Note: every value here is a machine-learned estimate of the named method's result; none was calculated or measured. Some random noise has been added.

The ML-HSE06 functional places the E$_b$ (neutral defects, positive means attraction) for a C–Ti defect pair (C$_{\mathrm{Cu}}$–Ti$_{\mathrm{i}}$) in cuprite red copper oxide at 2.01 eV.
ML-HSE06 puts the complex binding energy (neutral defects, energy released on pairing) for Al_i–Bi_In in CuAu-I ordered GaInAs2 (ordered alloy phase) at about 0.54 eV.
According to ML-r2SCAN+rVV10, the relaxed separation energy per unit area for Al(001) on SrVO3(110) with B impurities at 1.3e15 cm⁻² trapped beneath the film (remark: this method has passed no lab check, and failed one on pairs that react) equals about 1.29 J m⁻².
With the ML-r2SCAN+rVV10 functional, the relaxed work of separation (cost per unit area of detaching the film, with the impurity on the more favourable face) for Pt(001) on WO3(010) with 7.2 atoms of Cl per square nanometre trapped beneath the film (remark: this method failed a lab check: a work of adhesion's change between two substrates) works out to 0.5 J m⁻².
Result for a layer of CuAu(101) on a substrate of Hf-ended HfB2(0001) with 2.6e14 S atoms per square centimetre sandwiched between them (remark: this method has passed no lab check, and failed one on pairs that react), ML-r2SCAN+rVV10 level, film-substrate work of separation (including relaxation, with the impurity remaining on the surface where it is more stable): about 2.3 J m⁻².
The table lists the ML-HSE06 stepwise interstitial binding energy for a single Be4V defect in Si after capturing Zn at an interstitial site (remark: all defects neutral) as about 3.1 eV.
The pairing energy for neutral pair from neutral constituents (positive = bound) obtained with ML-HSE06 for Mn in an interstitial position complexed with a Na-for-Si substitution (Mn_i–Na_Si) in 3C-silicon carbide (F-43m, #216) is 3.5 eV.
When a substitutional S atom at the interface that Si(111) forms with HfH2 (relaxed from COD 2310961) (remark: an idealized interface) is treated with ML-r²SCAN, the interfacial segregation energy is -3.1 eV.
With ML-r²SCAN, the segregation energy per dopant atom for the Al interstitial placed at the FeGe-on-Ge(110) interface (remark: an idealized interface) is about -3.5 eV.
The interface segregation energy (referenced to the dopant inside the semiconductor, negative if the best interface site attracts it) for substitutional B on the Ge site at the interface that Ge(110) forms with GdSi (FeB type) (remark: an idealized interface), according to ML-r²SCAN, is about -1.0 eV.
Note on a dopant-vacancy complex of composition C3V in diamond cubic Si (Fd-3m): total binding energy (energy released on assembling the neutral cluster from isolated neutral defects) with ML-HSE06 is 1.3 eV.
